Estimated by a model fitted to DFT

ML-predicted HSE06 gives Re on Ga's site next to interstitial Li in beta-Ga2O3 (C2/m) a binding energy, neutral complex from neutral partners of 0.1 eV.
ML-predicted HSE06 predicts that a nearest-neighbor pair of phosphorus on the hafnium site and indium replacing a hafnium atom in monoclinic HfO2 has an energy lowering upon pairing, In_Hf(-1) + P_Hf(-1) → In_Hf–P_Hf(-2) of 0.05 eV.
ML-predicted HSE06 predicts that a complex of one Fe atom in place of a host Si atom and P substituting for C at nearest-neighbour separation in 4H-SiC has a binding energy at E_F = the conduction band's bottom of 1.5 eV.
ML-HSE06 predicts that the first-neighbour pair formed by the Be_Si substitutional defect and Se occupying one Si site in silicon has a binding energy with the Fermi level at the valence band's top of 2.11 eV.
ML-HSE06 predicts that Be on Zn's site next to Na on Zn's site in B4 ZnO has a binding energy of the neutral pair of 0.99 eV.
surrogate HSE06 predicts that C occupying one N site with Cu occupying one Ga site as its nearest neighbour in wurtzite GaN (P63mc) has a complex binding energy for total charge -2 of -0.1 eV.
surrogate HSE06 predicts that substitutional N on the O sublattice paired with interstitial K in bixbyite In2O3 has an energy released by the reaction N_O(+1) + K_i(+1) → N_O–K_i(+2) of -0.11 eV.
estimated HSE06 gives Mg at a site normally held by Ga and an extra Cl atom between lattice sites on neighbouring sites in zinc-blende GaP (F-43m) a binding energy at E_F = the valence band's top of 0.87 eV.